# Learned estimates of DFT results for real and hypothetical materials (not calculations)

Q: What does ML-r2SCAN give for BaZnAuAl2 in I4mm, tetragonal?
A: The resistivity times mean free path along best axis is 11.9 ×10⁻¹⁶ Ω m².

Task: estimate the ML-r2SCAN result for Sc2MgP2 in P4/mbm.
Answer: resistivity times mean free path along best axis 63.3 ×10⁻¹⁶ Ω m²

Q: What does ML-r2SCAN give for LaHgZrO in I4/mmm, tetragonal?
A: The resistivity times mean free path along best axis is 14.6 ×10⁻¹⁶ Ω m².

Q: What does ML-r2SCAN give for Zr2PtSb2 in P6_3/mmc, hexagonal?
A: The resistivity times mean free path along best axis is 43.8 ×10⁻¹⁶ Ω m².

Task: estimate the ML-r2SCAN result for MgAlInAg6 in Immm, orthorhombic.
Answer: resistivity times mean free path along best axis 11.1 ×10⁻¹⁶ Ω m²

Q: What does ML-r2SCAN give for Sr4Ga2N in I4/mmm, tetragonal?
A: The resistivity times mean free path along best axis is 26.8 ×10⁻¹⁶ Ω m².

Task: estimate the ML-r2SCAN result for SrPd4Sn6 in I-42m, tetragonal.
Answer: resistivity times mean free path along best axis 17.8 ×10⁻¹⁶ Ω m²

Task: estimate the ML-r2SCAN result for Pd4LiIn in C2/m.
Answer: resistivity times mean free path along best axis 9.9 ×10⁻¹⁶ Ω m²

Q: What does ML-r2SCAN give for LaCo2Ge2 in I4/mmm, tetragonal?
A: The resistivity times mean free path along best axis is 13.9 ×10⁻¹⁶ Ω m².

Q: What does ML-r2SCAN give for Sr2V6InAs4Ru7 in P2/m?
A: The resistivity times mean free path along best axis is 18.8 ×10⁻¹⁶ Ω m².

Q: What does ML-r2SCAN give for GaSc4Bi in C2/m, monoclinic?
A: The resistivity times mean free path along best axis is 21.7 ×10⁻¹⁶ Ω m².

Task: estimate the ML-r2SCAN result for La2ZnSi3 in Pmm2.
Answer: resistivity times mean free path along best axis 21.4 ×10⁻¹⁶ Ω m²